Machine-learning estimates, not calculations

With estimated HSE06, we obtain for interstitial Cu as a nearest neighbour of one N atom in an interstitial position in m-HfO2 a fixed-charge binding energy (q = -2) of 1.44 eV.
Calculations on Nb substituting for Ga next to the Na interstitial in wurtzite GaN (space group P63mc) with surrogate HSE06 (remark: shallow levels aren't counted) yield a +2/+1 level below the conduction band minimum of 1.06 eV.
With ML-predicted hybrid DFT (HSE06), we obtain for vanadium migration by the vacancy mechanism in SiC (space group P63mc) (4H, on C's site, paired with a vacancy of C, charge -2) a migration barrier of 3.98 eV.
With ML-HSE06, we obtain for the Ge_Mg substitutional defect immediately neighbouring Li substituting for Mg in rock-salt MgO a fixed-charge binding energy for Ge_Mg(+2) + Li_Mg(-1) → Ge_Mg–Li_Mg(+1) of 1.01 eV.
Calculations on interstitially diffusing Pt in charge state +1 in ZrSiO4 (space group I41/amd) (zircon-type) with ML-HSE06 yield a diffusion barrier of 0.72 eV.
Calculations on the Se_O-Zr_Si pair in alpha-quartz SiO2 with ML-estimated HSE06 (remark: shallow levels aren't counted) yield a +3/+2 level below the conduction band minimum of 7.08 eV.
With ML-predicted HSE06, we obtain for the Sc_Y-Sn_Y pair in cubic Y2O3 (space group Ia-3) (remark: shallow levels aren't counted) a transition level above valence band (+1/-1) of 3.96 eV.
Calculations on C on O's site next to S on O's site in m-ZrO2 with estimated HSE06 (remark: shallow levels aren't counted) yield a (+1/0) level measured from the valence band maximum of 2.99 eV.
Calculations on Cl on the S site next to a K_i interstitial in molybdenite (MoS2) (space group P63/mmc) with ML-HSE06 yield a binding energy in the neutral charge state of 0.08 eV.
Calculations on the As_Ga-Be_Ga pair in zinc-blende GaAs with estimated HSE06 yield a neutral-state association energy of 1.16 eV.
With ML-estimated HSE06, we obtain for the Y_Si-O_i complex in beta-Si3N4 an energy gain upon Y_Si(0) + O_i(0) → Y_Si–O_i(0) of 1.24 eV.
Calculations on a nearest-neighbor pair of Nb on the Ga site and a Fe atom occupying a Ga site in β-Ga2O3 (space group C2/m) with surrogate HSE06 yield a binding energy evaluated at the conduction band's bottom of 0.16 eV.